Approximate values from a learned model for materials that may not exist (not first-principles results)

ML-r²SCAN gives a-Al2O3–Ta2O5–La2O3–SiO2 (34.2 mol% Al2O3, 26.1 mol% Ta2O5, 19.8 mol% La2O3, 19.8 mol% SiO2) (remark: a learned potential made the glass) a formation energy per atom (ΔEf) of -3.23 eV atom⁻¹.
ML-RPBE predicts that the (110) facet of SmCu2Zn9 intermetallic [I41/amd] has a RPBE adsorption energy of H of -0.26 eV.
ML-r2SCAN+rVV10 predicts that the (100) facet of rubidium cadmium fluoride (Rb6CdF8) [Fm-3m] has a VBM depth below vacuum of 5.72 eV.
ML-r2SCAN+rVV10 predicts that a film of trigonal SrZn2As2(10-11) on tetragonal SrWO4(001) (remark: this method failed a lab check) has a work per unit area to separate the interface into two free surfaces of 0.56 J m-2.
ML-r2SCAN+rVV10 with HSE06 band edges predicts that the orthorhombic ZrGeTe4(010)/zircon-type HfSiO4(100) interface, coincidence cell 2 has a hole barrier from ZrGeTe4 into HfSiO4 of 4.20 eV.
ML-r²SCAN predicts that a dilute Ir impurity in Sn [P63/mmc] has an enthalpy of dissolution of the solute from its elemental form of 0.92 eV.
ML-r2SCAN+U gives sodium calcium iron oxide (Na3CaFeO4) [P-1] a bulk modulus of 70 GPa.
ML-r2SCAN with hybrid band edges gives amorphous B0.5Ge0.5O0.39N0.91 on GaN (remark: a learned potential made the glass; this method failed a lab check) a ΔEc (barrier for electrons) of 1.92 eV.
ML-GGA-PBEsol predicts that barium silver gallium silicide (Ba2AgGa4Si3) [P-4m2] has a formation energy per atom of -0.36 eV atom⁻¹.
ML-r2SCAN on a learned potential's paths predicts that migration of the Hf vacancy in Hf6Os5 intermetallic [P3112] (path: the easiest) has a migration barrier of 2.11 eV.
ML-r²SCAN predicts that CuZn/AlN(000-1) has an interface energy of 1.86 J m-2.
ML-DFT-LDA gives Zr3Ta3VPoO [C2/m] a bulk modulus of 160 GPa.
ML-r²SCAN predicts that amorphous Ti54Zr32Nb14 oxide (remark: a learned potential made the glass) has a total dielectric constant (electronic + ionic) of 27.4.
ML-r²SCAN predicts that a-SiO2–CaO–P2O5 (57 mol% SiO2, 35.5 mol% CaO, 7.5 mol% P2O5) (remark: a learned potential made the glass) has a total dielectric constant (electronic + ionic) of 6.73.
ML-r²SCAN predicts that Sr3Be3ZnCdO8 [Pca21] (temperature: 300 K) has a κL (isotopically pure) of 2.40 W m⁻¹ K⁻¹.
ML-HSE gives the (100) facet of MgBO2F [P21/c] (from the bulk band edges) a VBM depth below vacuum of 8.78 eV.
ML-r²SCAN gives Cr in Ag at 600 K a free energy of solute segregation to grain boundaries of -0.04 eV.
ML-r²SCAN predicts that Pt3Sn/AlGaN2(0001) has an interface energy of 0.96 J m-2.
ML-r2SCAN+rVV10 predicts that a-SnO2–Ga2O3–MgO (69.5 mol% SnO2, 22 mol% Ga2O3, 8.5 mol% MgO) (remark: a learned potential made the glass) has a formation energy per atom (E_form) of -1.89 eV atom⁻¹.
ML-r2SCAN with HSE06 band edges predicts that interstitial O in CaAc2O4 [C2/c] (in the growth that favours it most) (remark: further charges may be stable) has a formation energy (EF = Eg/2) of 0.34 eV.
ML-r2SCAN+rVV10 predicts that a-HfO2–Al2O3–ZrO2–La2O3 (54.2 mol% HfO2, 13.9 mol% Al2O3, 25.3 mol% ZrO2, 6.6 mol% La2O3) (remark: a learned potential made the glass) has a formation energy per atom (E_form) of -3.63 eV atom⁻¹.
an ML model of the study of adsorption in HSE06 (starting from r2SCAN's structures) predicts that the (001) facet of Zr2ON2 [P1] has a HSE06-calculated hydrogen adsorption energy ΔE_H of -0.33 eV.
ML-r2SCAN+rVV10 predicts that Rb5Co8La8 intermetallic [R3] has a modulus of rigidity (G) of 6.5 GPa.
ML-PBEsol + spin-orbit coupling gives SrPt4Sn12 intermetallic [Im-3] an electrical resistivity at 300 K of 75 μΩ cm.
ML-r²SCAN gives barium beryllium hafnium oxide (Ba2Be2HfO6) [R-3m] a modulus of rigidity (G) of 55 GPa.
ML-r²SCAN gives barium gold sulfide (Ba4Au3S) [Pm] (remark: without LO-TO splitting) a maximum zone-center phonon frequency (no LO-TO splitting) of 163 cm-1.
ML-r²SCAN predicts that the (11-21) facet of ErHSe [P-6m2] (from the bulk band edges) (remark: 4f levels left out) has a VBM depth below vacuum of 4.56 eV.
ML-r²SCAN gives Y3SnRh [Pm-3m] an electrical resistivity at 300 K of 67 μΩ cm.
ML-r²SCAN gives HgZnSeI2 [Cm] a CBM effective mass of 0.236 mₑ.
ML-r²SCAN predicts that the (10-1) facet of Ti8CO3 [C2/m] has a specific surface energy of 2.11 J m-2.
ML-r²SCAN gives Li5La2Gd3O10 [P212121] an effective mass (holes) of 5.6 mₑ.
ML-r2SCAN+rVV10 predicts that the (111) facet of Th9MgGa2SiN16 [P-4] has a specific surface energy of 1.61 J m-2.